Approximate values from a learned model for possibly hypothetical materials (not simulated directly):

With ML-r2SCAN, we obtain for Hf3Rh5 on a BeTe (110) substrate an interfacial energy of 0.9 J m-2.